Estimates, from a fitted model

SH5N2SnBr3 has an ML-estimated ionization energy that is 6.39 eV.